Q: What does ML-r²SCAN+U give for Ba1 O5 Pd1 Rh1 Y1 in P4mm (remark: without LO-TO splitting)?
A: The highest-frequency Γ mode without LO–TO splitting is 649 1/cm.